{"formula": "Sr2ZnO3", "sg": "C2/m", "xc": "ML-r2SCAN+rVV10", "bulk modulus B [GPa]": 90}
{"formula": "Mg14GaSn", "sg": "Amm2", "xc": "ML-DFT (r2SCAN)", "estimated band gap Eg [eV]": 0.00}
{"formula": "Ba3Sc2Cr2V2O5", "sg": "I4/mmm", "xc": "ML-DFT-PBEsol", "electron-phonon resistivity at 300 K [μΩ cm]": 64}
{"formula": "Lu4Zr3O12", "sg": "P-1", "case": "(1-10) surface", "xc": "ML-DFT (r2SCAN)", "surface energy γ [J/m2]": 1.13}
{"formula": "SiO2/HfO2 (amorphous, oxide dipole layer with Mo/P = 50/50)", "xc": "ML-DFT (r2SCAN)", "remark": "a learned potential made the glass; this method failed a lab check; the HfO2 is largely crystalline", "ΔVt [V]": -0.358}
{"formula": "AuAl5Si4", "sg": "Cmcm", "xc": "ML-hybrid DFT (HSE06)", "estimated band gap Eg [eV]": 0.00}
{"formula": "amorphous Sn81In19 oxide", "xc": "ML-DFT (r2SCAN)", "remark": "a learned potential made the glass", "DC dielectric constant": 14.9}
{"formula": "Al15Zn8Re3W2N12", "sg": "Cm", "case": "(010)-oriented surface", "xc": "ML-DFT (r2SCAN)", "E_vac − EF [eV]": 4.17}
{"formula": "Ho2Si3O9", "sg": "P63/m", "case": "(0001)-oriented surface, from the bulk band edges", "xc": "ML-DFT (r2SCAN)", "remark": "4f levels left out", "IP [eV]": 4.43}
{"formula": "InSb2O4Cl", "sg": "P4/mmm", "xc": "ML-hybrid DFT (HSE06)", "estimated band gap Eg [eV]": 1.93}
{"formula": "Al0.4375Ga0.5625P0.6875Sb0.3125/Al0.5Ga0.5As0.4375P0.5625 on GaAs(001)", "xc": "ML-HSE06 + spin-orbit coupling", "remark": "this method failed a lab check", "conduction-band edge of the second layer above that of the first layer [eV]": -0.12}
{"formula": "AlCr2FePb2F13", "sg": "I4/mcm", "xc": "ML-r2SCAN+U", "average electron effective mass [mₑ]": 1.93}
{"formula": "CsNa3(NO3)4", "sg": "R32", "xc": "ML-hybrid DFT (HSE06)", "estimated band gap Eg [eV]": 5.00}
{"formula": "two-layer CrPS4", "xc": "ML-r2SCAN+rVV10", "remark": "this method failed a lab check", "interfacial work of separation [J/m2]": 0.254}
{"formula": "CrGeO3", "sg": "R3c", "xc": "ML-DFT (r2SCAN)", "bulk modulus B [GPa]": 181}
{"formula": "ordered SrTe0.5Se0.5", "sg": "Ama2", "case": "missing Se atom", "xc": "ML-r2SCAN with HSE06 band edges", "remark": "further charges may be stable", "E(0/-) - E_VBM [eV]": 2.90}